Approximate values from a learned model for real and hypothetical materials (not simulated directly):

V3Ga2FeAs4O18 (P-42m); ML-r²SCAN+U; formation enthalpy: -1.87 eV/atom